In place of calculations or measurements, all entries below give a machine-learned model's estimate of what the named method would yield. Some random noise has been added.

Question: For the Be (0001)/B-terminated NbB2 (0001) boundary decorated with 3.4 fluorine atoms per square nanometre (remark: not checked against measurements), what is the separation energy per unit area (after relaxation, impurity kept on the side that minimizes the energy) in surrogate r2SCAN meta-GGA? Answer: 0.89 J m-2.
The short answer is that the surrogate HSE06 hybrid DFT complex binding energy (isolated defects minus complex) for neutral defects for the Pd_Zn–Sr_Zn center in zinc-blende ZnSe (F-43m, No. 216) is 0.42 eV.
Surrogate HSE06 hybrid DFT | In on Sc's site next to Sb on O's site in cubic Sc2O3 (Ia-3) | binding energy E<sub>b</sub> (positive = bound) for neutral pair from neutral constituents | 0.5 eV
Checked the surrogate HSE06 hybrid DFT pairing energy for neutral pair from neutral constituents (positive = bound) for Au on Zr's site next to interstitial Ti in monoclinic ZrO2 (P21/c) and got 5.9 eV.
The surrogate r2SCAN meta-GGA value of the segregation energy per dopant atom for one boron atom in an interstitial position in the interfacial region of a-Dy0.9Si0.1O1.55/SiGe (100) (remark: an idealized interface; a learned potential made the glass) is about -7.6 eV.
Checked the surrogate r2SCAN+rVV10 relaxed work of separation for the Au (111)/AlF3 (11-20) boundary decorated with boron at a dose of 5.1e14 cm^-2 (remark: this method failed a lab check: a work of adhesion's change between two substrates) and got about 0.3 J m-2.
When the interface between TiN (001) and Hf-terminated SrHfO3 (101) containing a sheet density of 9.0e14 phosphorus atoms per cm² (remark: this method failed a lab check: a work of adhesion's change between two substrates) is treated with surrogate r2SCAN+rVV10, the interfacial work of separation is 0.93 J m-2.
Surrogate r2SCAN+rVV10 puts the relaxed adhesion energy (work per area to split the interface, minimized over which surface keeps the impurity) for Pt (001) in contact with Li2O (110) across an interface containing an amount of oxygen equivalent to 0.92 ML (remark: this method failed a lab check: a work of adhesion's change between two substrates) at 1.7 J m-2.
[surrogate r2SCAN meta-GGA] The relaxed film-substrate work of separation for In (101) on LaGaO3 (120) with 1.0e15 atoms/cm² of oxygen where the two meet (remark: not checked against measurements) is about 1.10 J m-2.
Our surrogate HSE06 hybrid DFT estimate of the E_bind (neutral defects, positive = bound) for the aluminum–copper complex (AlSi–CuSi) in diamond cubic silicon (Fd-3m, no. 227) is about 0.6 eV.
The short answer is that the surrogate r2SCAN meta-GGA solute segregation energy (energy with the dopant at its preferred interface site less that with it in the semiconductor) for a single manganese interstitial at the interface that Si (100) forms with Ni3Ge (Cu3Au type) (remark: an idealized interface) is -1.9 eV.
Here the work of separation (relaxed separated slabs minus the joined interface, per unit area, with the impurity on its preferred side) for NiGe (210) covered first with oxygen at 0.80 monolayer coverage and then with Fe (110) (remark: not checked against measurements) is given by surrogate r2SCAN meta-GGA as 1.2 J m-2.
At the surrogate HSE06 hybrid DFT level, the E<sub>b</sub> (energy released on pairing) for neutral defects for a complex of substitutional Bi and interstitial Fe in Ge (germanium) is 0.11 eV.
Here the segregation energy for the TiGe2 (C54)/SiGe (100) heterointerface hosting an extra sulfur atom between lattice sites (remark: an idealized interface) is given by surrogate r2SCAN meta-GGA as about -3.1 eV.
Surrogate r2SCAN meta-GGA predicts the dopant segregation energy (best interface site relative to the semiconductor interior, negative if the interface is preferred) for arsenic substituting for Ge at the interface that Ge (110) forms with V3Si (A15) (remark: an idealized interface) to be about -1.6 eV.
[surrogate r2SCAN meta-GGA] The interface segregation energy for the Sc_i defect sitting between the Hf5Ge3 film and the SiGe (110) surface (remark: an idealized interface) is -2.40 eV.
